{"compound": "Zr6NiZn5", "space_group": "Immm", "method": "ML-PBEsol", "electron-phonon resistivity at 300 K [μΩ-cm]": 100}
{"compound": "Na4Si6Te4Ir2Pd5", "space_group": "P4mm, no. 99", "method": "ML-PBEsol + SOC", "electron-phonon resistivity at 300 K [μΩ-cm]": 35}
{"compound": "RhIrGaMg", "space_group": "P-42_1m, no. 113", "method": "ML-r2SCAN", "electron-phonon resistivity at 300 K [μΩ-cm]": 3.8}
{"compound": "IrNiGd2", "space_group": "P2_1/m, no. 11", "method": "ML-r2SCAN", "electron-phonon resistivity at 300 K [μΩ-cm]": 29}
{"compound": "Zr3As2Se", "space_group": "P4/mmm, no. 123", "method": "ML-r2SCAN", "electron-phonon resistivity at 300 K [μΩ-cm]": 42}
{"compound": "Li2NiIn", "space_group": "F-43m", "method": "ML-r2SCAN", "electron-phonon resistivity at 300 K [μΩ-cm]": 9}
{"compound": "Ni4BaB", "space_group": "Pnma, no. 62", "method": "ML-r2SCAN", "electron-phonon resistivity at 300 K [μΩ-cm]": 36}
{"compound": "Pd5Hg2In", "space_group": "I4/mmm", "method": "ML-PBEsol", "electron-phonon resistivity at 300 K [μΩ-cm]": 8}
{"compound": "Pt3Fe9Hf3Lu2", "space_group": "R-3m, no. 166", "method": "ML-PBEsol", "electron-phonon resistivity at 300 K [μΩ-cm]": 57}
{"compound": "Sm63Cs", "space_group": "Fm-3m, no. 225", "method": "ML-PBEsol + SOC", "electron-phonon resistivity at 300 K [μΩ-cm]": 173}
{"compound": "Al3AgLa2Ge4", "space_group": "P-4m2, no. 115", "method": "ML-r2SCAN", "electron-phonon resistivity at 300 K [μΩ-cm]": 31}
{"compound": "RhSr2Sb2", "space_group": "C2/m, no. 12", "method": "ML-r2SCAN", "electron-phonon resistivity at 300 K [μΩ-cm]": 73}
{"compound": "In3Ga3Sc2", "space_group": "Pmmm, no. 47", "method": "ML-r2SCAN", "electron-phonon resistivity at 300 K [μΩ-cm]": 15}
{"compound": "Zn3V4Al3Ti8N6", "space_group": "C2, no. 5", "method": "ML-r2SCAN", "electron-phonon resistivity at 300 K [μΩ-cm]": 83}
{"compound": "PdTa2ZrC2", "space_group": "P6_3/mmc, no. 194", "method": "ML-r2SCAN", "electron-phonon resistivity at 300 K [μΩ-cm]": 37}
{"compound": "Ni3ZnPr3B2", "space_group": "Amm2, no. 38", "method": "ML-r2SCAN", "electron-phonon resistivity at 300 K [μΩ-cm]": 89}
{"compound": "Mg4Rh5Sn", "space_group": "P21/m", "method": "ML-r2SCAN", "electron-phonon resistivity at 300 K [μΩ-cm]": 6}
{"compound": "VNb4Ta", "space_group": "P-3m1, no. 164", "method": "ML-r2SCAN", "electron-phonon resistivity at 300 K [μΩ-cm]": 44}
{"compound": "Ni3Ga4Sc8Sb9", "space_group": "P1, no. 1", "method": "ML-r2SCAN", "electron-phonon resistivity at 300 K [μΩ-cm]": 60}
{"compound": "Rh2Hf2Sc", "space_group": "Cmcm, no. 63", "method": "ML-r2SCAN", "electron-phonon resistivity at 300 K [μΩ-cm]": 26}
{"compound": "Mn4YbLaGe6", "space_group": "C2/m, no. 12", "method": "ML-PBEsol", "electron-phonon resistivity at 300 K [μΩ-cm]": 179}
{"compound": "GaCo7", "space_group": "Fm-3m, no. 225", "method": "ML-r2SCAN", "electron-phonon resistivity at 300 K [μΩ-cm]": 10}
{"compound": "Ga2PtPd", "space_group": "P2_1, no. 4", "method": "ML-r2SCAN", "electron-phonon resistivity at 300 K [μΩ-cm]": 22}
{"compound": "Nb7TaC8", "space_group": "Fm-3m", "method": "ML-PBEsol + SOC", "electron-phonon resistivity at 300 K [μΩ-cm]": 23}